{"formula": "SrCd2(SbO4)2", "sg": "R-3", "xc": "ML-DFT-r2SCAN", "average electron effective mass [m0]": 0.31}
{"formula": "BeGeN2", "sg": "P41212, tetragonal", "xc": "ML-r2SCAN, without spin-orbit coupling, over all directions", "average electron effective mass [m0]": 0.36}
{"formula": "NbLa5O10", "sg": "P21/c, monoclinic", "xc": "ML-DFT-r2SCAN", "average electron effective mass [m0]": 4.5}
{"formula": "GaH9C3N2O3", "sg": "R3, rhombohedral", "xc": "ML-r2SCAN+rVV10", "average electron effective mass [m0]": 1.31}
{"formula": "Rb2Ba2Na2Mg2ZrTe8", "sg": "R3m", "xc": "ML-r2SCAN+rVV10", "average electron effective mass [m0]": 0.90}
{"formula": "B4O5F2", "sg": "C2/m, monoclinic", "xc": "ML-r2SCAN+rVV10", "average electron effective mass [m0]": 0.84}
{"formula": "Sc4Mn2Fe3Se2O20", "sg": "Cmmm", "xc": "ML-r2SCAN+U", "average electron effective mass [m0]": 2.59}
{"formula": "FrK2Ag3Sb2", "sg": "I4/mmm", "xc": "ML-r2SCAN+rVV10", "average electron effective mass [m0]": 0.30}
{"formula": "SrCaMgF6", "sg": "P312", "xc": "ML-r2SCAN+U", "average electron effective mass [m0]": 0.55}
{"formula": "Ba4PtTi2O10", "sg": "C2/c, monoclinic", "xc": "ML-DFT-r2SCAN", "average electron effective mass [m0]": 3.6}
{"formula": "LaAu2O4", "sg": "I41/a, tetragonal", "xc": "ML-DFT-r2SCAN", "average electron effective mass [m0]": 4.9}
{"formula": "U2MnSbBr4ClO5", "sg": "P-1, triclinic", "xc": "ML-r2SCAN+rVV10", "average electron effective mass [m0]": 23.7}
{"formula": "MgPdPt2O6", "sg": "Cmmm, orthorhombic", "xc": "ML-DFT-r2SCAN", "average electron effective mass [m0]": 2.44}
{"formula": "Pb4SiS5", "sg": "P1, triclinic", "xc": "ML-DFT-r2SCAN", "average electron effective mass [m0]": 0.44}
{"formula": "BaPdO3", "sg": "P63mc", "xc": "ML-DFT-r2SCAN", "average electron effective mass [m0]": 2.04}
{"formula": "Ca2PbMoO6", "sg": "P21/c, monoclinic", "xc": "ML-r2SCAN+U", "average electron effective mass [m0]": 1.56}